## rhombohedral K3NdO6H6 in R-3c
ML-r2SCAN+U results
hole effective mass mp*: 7.2 m₀

## cubic Sb4Sc6O13 in I-43m, temperature: 300
ML-r²SCAN results
Tr(κL)/3 of the isotopically pure material at 300 K (BTE, r2SCAN functional): 3.19 W m-1 K-1

## film of SrGeTeO6(11-22) (P312) on C(100) (Fd-3m)
ML-r2SCAN+rVV10 with HSE06 band edges results
valence band offset ΔEv (positive if lower in C): -2.44 eV

## Fm-3m PbTe(110) on Fddd Ag2SO4(011)
ML-r2SCAN+rVV10 with HSE06 band edges results
valence band offset ΔEv (positive if lower in Ag2SO4): 1.61 eV